Machine-learning estimates, not calculations

With ML-estimated HSE06, we obtain for P on Zn's site next to Si on In's site in InGaZnO4 (space group P2/m) (an ordered alloy) a binding energy with the Fermi level at the valence band's top of -0.36 eV.

With ML-estimated HSE06, we obtain for Li at an interstitial site directly beside the Sb_Al substitutional defect in wurtzite AlN (space group P63mc) a complex binding energy for total charge -1 of 2.01 eV.

Calculations on the Cu_Zr-P_O complex in monoclinic ZrO2 with surrogate HSE06 yield a fixed-charge binding energy for Cu_Zr(-1) + P_O(+5) → Cu_Zr–P_O(+4) of 4.69 eV.

With ML-estimated HSE06, we obtain for interstitial K next to interstitial K in α-quartz SiO2 (remark: shallow levels aren't counted) a transition level above valence band (+2/0) of 5.05 eV.

Calculations on Ta on B's site next to interstitial H in cubic BN with ML-estimated HSE06 (remark: shallow levels aren't counted) yield a transition level above valence band (+3/+1) of 1.8 eV.

Calculations on interstitial La in charge state +3 in SiGe (space group F-43m) (ordered zinc-blende) with ML-estimated r2SCAN yield a migration barrier of 1.51 eV.

Calculations on the C_As-H_i pair in cubic GaAs with ML-estimated HSE06 yield a defect-pair binding energy for C_As(-1) + H_i(+1) → C_As–H_i(0) of 1.36 eV.

With estimated HSE06, we obtain for Sc on Si's site next to interstitial K in beta-Si3N4 (space group P63/m) (remark: shallow levels aren't counted) a CBM-referenced depth of ε(+1/0) of 5.63 eV.

With ML-HSE06, we obtain for a complex of Sn occupying one Si site and Mn at an interstitial site at nearest-neighbour separation in silicon (remark: shallow levels aren't counted) a ε(+1/0) referenced to the valence band edge of 1.03 eV.

With estimated HSE06, we obtain for Ag occupying one In site with substitutional Zn on the In site as its nearest neighbour in bixbyite In2O3 (remark: shallow levels aren't counted) a transition level above valence band (+1/0) of 0.65 eV.

With ML-estimated HSE06, we obtain for a single Na atom replacing Mg in the first coordination shell of an interstitial Fe atom in rock-salt MgO a binding energy (positive if they attract) (Na_Mg(-1) + Fe_i(+1) → Na_Mg–Fe_i(0)) of 0.65 eV.

Calculations on a nearest-neighbor pair of the Hf vacancy and Mg in place of one Hf atom in Hf0.5Zr0.5O2 in hafnia's polar orthorhombic form, with Hf and Zr in alternate (001) planes with estimated HSE06 (remark: shallow levels aren't counted) yield a E_C − ε(-4/-6) of 3.18 eV.